Surrogate-model predictions

| Formula | Case | Method | Migration barrier [eV] |
|---|---|---|---|
| 3C-SiC | vacancy-mediated N diffusion on the Si sublattice, +2 charge state | surrogate r²SCAN | 7.01 |